Predictions of a model fitted to DFT for known or invented materials (not simulated directly)

We ran ML-r2SCAN on a single niobium impurity atom in Mo in No. 229 and found that its heat of solution from its element is -0.48 eV.
We ran ML-PBEsol on the (10-12) surface plane of Co15Al7Nb7Ge2C14 in No. 194 and found that its work function is 4.44 eV.
When Si-Al-Y-O-N glass (cation ratio Si:Al:Y = 67:28:5, N/(N+O) = 0.13) is calculated with ML-HSE06 (remark: a learned potential made the glass), the estimated gap with tail states is 4.98 eV.
When Li2Cd(SeO4)2·2H2O in No. 2 is calculated with ML-r2SCAN+U, the shear modulus is 20.9 GPa.
We ran ML-HSE06 on amorphous S82Y18 oxide (remark: a learned potential made the glass) and found that its estimated gap with tail states is 5.59 eV.
When cubic potassium zinc fluoride (100) on top of rhombohedral germanium telluride (11-20) is calculated with ML-r2SCAN+rVV10 with HSE06 band edges, the valence offset (film less substrate) is -3.17 eV.
When Ce2Zr2O7 in Fd-3m is calculated with ML-HSE06, the electronic permittivity is 4.24.
We ran ML-r2SCAN on the (011) surface plane of RbCOS4H in No. 2 (from the bulk band edges) and found that its ionization potential is 5.31 eV.